ML-r2SCAN shifted to the HSE06 gap predicts that CdCe₂Gd₂Se₈Sr [I222, no. 23] has a reciprocal dispersive power of 13. ML-r2SCAN+rVV10 shifted to the HSE06 gap predicts that Ba5Ga6O14 [P4/mbm] has a reciprocal dispersive power of 38. ML-r2SCAN+rVV10 shifted to the HSE06 gap predicts that BHMg₂O₄ [Pnma, no. 62] has a reciprocal dispersive power of 79. ML-r2SCAN+U shifted to the HSE06 gap predicts that Al₂F₆MgV [Fm-3m, no. 225] has a reciprocal dispersive power of 28. ML-r2SCAN shifted to the HSE06 gap predicts that B₁₀Ba₃Br₂O₁₇ [C2/c, no. 15] has a reciprocal dispersive power of 58. ML-r2SCAN shifted to the HSE06 gap gives LiPrOSe [P4/nmm] a reciprocal dispersive power of 19. ML-r2SCAN+rVV10 shifted to the HSE06 gap predicts that Fr5RbH6 [C2/m] has a reciprocal dispersive power of 13. ML-r2SCAN shifted to the HSE06 gap gives CaCd₁₅Hg₁₆O₃₂ [C2/m, no. 12] a reciprocal dispersive power of 14.